Calculated results with some random noise added

{"compound": "baddeleyite-type HfO₂", "system": "substitutional Sn impurity at the Hf site paired with Cu in an interstitial position", "method": "approximate HSE06", "binding energy (neutral pair from neutral constituents, positive means attraction) [eV]": 0.87}
{"compound": "monoclinic HfZrO₄", "space_group": "Pc, No. 7", "system": "substitutional Sr impurity at the Hf site paired with a substitutional Y impurity at the Hf site, alloy with ordered site occupancy", "method": "approximate HSE06", "(3-/-) defect level below the bottom of the conduction band [eV]": 4.34}
{"compound": "α-Al₂O₃", "system": "substitutional N impurity at the O site paired with a substitutional N impurity at the O site", "method": "approximate HSE06", "remark": "N_O–N_O(+4) may not be converged; the host may rearrange around N_O–N_O(+3); the host may rearrange around N_O–N_O(+4)", "(3+/4+) defect level above the top of the valence band [eV]": 0.89}
{"compound": "GaN", "system": "substitutional Li impurity at the Ga site paired with Li in an interstitial position", "method": "approximate HSE06", "binding energy (Li_Ga²⁻ + Liᵢ⁺ ⇌ (Li_Ga-Liᵢ)⁻, positive means attraction) [eV]": 2.11}
{"compound": "Si", "system": "substitutional Zn impurity paired with Co in an interstitial position", "method": "approximate HSE06", "binding energy (neutral pair from neutral constituents, positive means attraction) [eV]": 2.34}
{"compound": "β-Ga₂O₃", "system": "substitutional Fe impurity at the Ga site paired with a substitutional In impurity at the Ga site", "method": "approximate HSE06", "binding energy (Fermi energy at the conduction band edge, positive means attraction) [eV]": 0.05}
{"compound": "tetragonal SnO₂", "space_group": "P4₂/mnm, No. 136", "system": "interstitial S diffusion, rutile, 2+ charge state", "method": "approximate r2SCAN", "ΔEm ([0 0 1] direction) [eV]": 1.31}
{"compound": "zinc-blende GaAs", "space_group": "F-43m", "system": "Te on As's site next to a vacancy of As", "method": "approximate HSE06", "remark": "the host may rearrange around Te_As–v_As(0); Te_As–v_As can rearrange into a lower defect", "(0/2+) defect level above the top of the valence band [eV]": 0.61}
{"compound": "4H-SiC", "space_group": "P63mc", "system": "Al on Si's site next to Cl on C's site", "method": "approximate HSE06", "(-/0) defect level below the bottom of the conduction band [eV]": 0.08}
{"compound": "hexagonal La2O3", "space_group": "P-3m1", "system": "F on O's site next to a vacancy of La", "method": "approximate HSE06", "remark": "F_O–v_La can rearrange into a lower defect", "binding energy (Fermi energy at the conduction band edge, positive means attraction) [eV]": 0.12}
{"compound": "cubic SiGe", "space_group": "F4̄3m, No. 216", "system": "interstitial Fe diffusion, ordered zinc-blende, 1+ charge state, unpaired electrons: 3", "method": "approximate r2SCAN", "remark": "The search reached its limit of time before it had tried every likely hop, so a lower path is likelier than usual", "ΔEm for 3D migration [eV]": 1.22}
{"compound": "monoclinic ZrO2", "space_group": "P21/c", "system": "Sr on Zr's site next to interstitial H", "method": "approximate HSE06", "remark": "the host may rearrange around Sr_Zr–H_i(+2); a lower state of Sr_Zr–H_i(+2) may be missing; the host may rearrange around Sr_Zr(0)", "binding energy (Sr_Zr⁰ + Hᵢ⁺ + h⁺ ⇌ (Sr_Zr-Hᵢ)²⁺, positive means attraction) [eV]": 0.45}
{"compound": "zircon-type HfSiO₄", "system": "substitutional B impurity at the Si site paired with a substitutional P impurity at the Si site", "method": "approximate HSE06", "remark": "some electrons of B_Si–P_Si(-4) may be the host's own; B_Si–P_Si(-4) may not be converged", "(4-/2-) defect level above the top of the valence band [eV]": 6.64}
{"compound": "zinc-blende CdTe", "space_group": "F-43m", "system": "vacancy of Te next to interstitial H", "method": "approximate HSE06", "binding energy (Fermi energy at the conduction band edge, positive means attraction) [eV]": 0.9}
{"compound": "2H-WS2", "space_group": "P63/mmc", "system": "Nb on W's site next to interstitial H", "method": "approximate HSE06", "binding energy (Nb_W⁻ + Hᵢ⁺ ⇌ (Nb_W-Hᵢ)⁰, positive means attraction) [eV]": 0.79}
{"compound": "α-quartz SiO2", "space_group": "P3221", "system": "Al on Si's site next to C on O's site", "method": "approximate HSE06", "remark": "Al_Si–C_O(-1) is lower with its parts further apart", "binding energy (Al_Si⁻ + C_O⁰ ⇌ (Al_Si-C_O)⁻, positive means attraction) [eV]": -0.47}
{"compound": "diamond (C)", "system": "native C interstitial paired with a native C interstitial", "method": "approximate HSE06", "binding energy (Cᵢ⁰ + Cᵢ⁺ ⇌ (Cᵢ-Cᵢ)⁺, positive means attraction) [eV]": 6.22}
{"compound": "2H-MoS₂", "space_group": "P6₃/mmc, No. 194", "system": "Mo vacancy paired with H in an interstitial position", "method": "approximate HSE06", "binding energy (neutral pair from neutral constituents, positive means attraction) [eV]": 2.82}
{"compound": "hexagonal BN", "space_group": "P6₃/mmc, No. 194", "system": "interstitial Mg diffusion, hexagonal, 2+ charge state", "method": "approximate HSE06", "migration barrier in the (0 0 1) plane [eV]": 0.48}